MnZnB [P4/nmm, tetragonal] / ML-DFT-r2SCAN / interband ε2 (2 eV) 22.4
Sc2SbP [P31m] / ML-DFT-r2SCAN / interband ε2 (2 eV) 13.5
LaMgAg2In4 [Amm2, orthorhombic] / ML-DFT-r2SCAN / interband ε2 (2 eV) 25.4
MgNa6Si2 [P4/mmm] / ML-DFT-r2SCAN / interband ε2 (2 eV) 14.6
Ni4Pt [I4/m, tetragonal] / ML-DFT-r2SCAN / interband ε2 (2 eV) 22.9
Sn5NGe4 [I4/mmm, tetragonal] / ML-r2SCAN+rVV10 / interband ε2 (2 eV) 29.5
Ir2WSi [P4/mmm, tetragonal] / ML-DFT-r2SCAN / interband ε2 (2 eV) 21.4
Y8Ge3Te4S [R-3m, rhombohedral] / ML-r2SCAN+rVV10 / interband ε2 (2 eV) 10.1